Surrogate-model predictions for materials that may not exist:

With ML-r2SCAN shifted to the HSE06 gap, we obtain for monoclinic Ag2HgS3SiTe (Cm) a long-wavelength refractive index of 2.74. With ML-r2SCAN shifted to the HSE06 gap + spin-orbit coupling, we obtain for tetragonal Al4LiNa3Se8 (I4/mcm) a long-wavelength refractive index of 2.24. Calculations on monoclinic Lu2O11Se4 (C2/c) with ML-r2SCAN shifted to the HSE06 gap yield a long-wavelength refractive index of 1.92. With ML-r2SCAN+rVV10 shifted to the HSE06 gap, we obtain for monoclinic O3PtSe (C2/m) a long-wavelength refractive index of 2.24. With ML-r2SCAN shifted to the HSE06 gap + spin-orbit coupling, we obtain for trigonal CsK2RbS2 (P-3m1) a long-wavelength refractive index of 1.88. With ML-r2SCAN shifted to the HSE06 gap, we obtain for triclinic BiF45Pb2Zr9 (P-1) a long-wavelength refractive index of 1.61. With ML-r2SCAN+U shifted to the HSE06 gap, we obtain for MgCr2O2(AsO4)2 (P1) a long-wavelength refractive index of 2.43. With ML-r2SCAN+rVV10 shifted to the HSE06 gap, we obtain for rhombohedral F5IrSeTi (R3m) a long-wavelength refractive index of 2.09. With ML-r2SCAN+rVV10 shifted to the HSE06 gap, we obtain for monoclinic C13H23BN2 (P21) a long-wavelength refractive index of 1.66. With ML-r2SCAN+rVV10 shifted to the HSE06 gap, we obtain for rhombohedral Cl2Se2Zr (R3m) a long-wavelength refractive index of 2.46. With ML-r2SCAN shifted to the HSE06 gap, we obtain for rhombohedral O8Pb3Pu (R-3m) a long-wavelength refractive index of 2.34. With ML-r2SCAN+U shifted to the HSE06 gap, we obtain for tetragonal CrO8RbSe2 (P42/mcm) a long-wavelength refractive index of 1.71. Calculations on orthorhombic Ba4GaO8Sb (Cmmm) with ML-r2SCAN shifted to the HSE06 gap yield a long-wavelength refractive index of 1.95. Calculations on trigonal As2CrK2O8 (P-3) with ML-r2SCAN+U shifted to the HSE06 gap yield a long-wavelength refractive index of 1.77. Calculations on monoclinic F21In2Na3V3 (P2) with ML-r2SCAN shifted to the HSE06 gap yield a long-wavelength refractive index of 1.538. Calculations on triclinic Al3F18Ga2Sc (P1) with ML-r2SCAN shifted to the HSE06 gap yield a long-wavelength refractive index of 1.392.